AgBTe2 (space group Cm) / ML-r2SCAN+rVV10 / m_e*: 0.42 m₀